These calculated values have been blurred a little, so none is exact

α-Al2O3 (R-3c), Y on Al's site next to a vacancy of O by approximate HSE → (−1/−2) level relative to the valence band maximum 7.17 eV
4H-carborundum, complex formed by phosphorus on the silicon site and interstitial carbon (P(Si)–Cᵢ) by approximate HSE → binding energy E_b (positive means attraction) for (P(Si)–Cᵢ)⁺² formed from P(Si)⁺¹ + Cᵢ⁺¹ -0.63 eV
monoclinic zirconium(IV) oxide, complex formed by chlorine on the oxygen site and niobium on the zirconium site (Cl(O)–Nb(Zr)) by approximate HSE (remark: the host may rearrange around Cl_O(+3)) → binding energy E_b (positive means attraction) for (Cl(O)–Nb(Zr))⁺⁴ formed from Cl(O)⁺³ + Nb(Zr)⁺¹ -0.41 eV
wurtzite gallium mononitride (#186), complex formed by boron on the gallium site and indium on the gallium site (B(Ga)–In(Ga)) by approximate HSE → binding energy E_b (positive means attraction) for neutral defects 0.27 eV
monoclinic hafnium(IV) oxide, complex formed by nitrogen on the oxygen site and tin on the hafnium site (N(O)–Sn(Hf)) by approximate HSE → binding energy E_b (positive means attraction) for E_F = E_v + E_g/2 0.57 eV
bixbyite diindium trioxide (#206), complex formed by zinc on the indium site and zirconium on the indium site (Zn(In)–Zr(In)) by approximate HSE → binding energy E_b (positive means attraction) for neutral defects 3.18 eV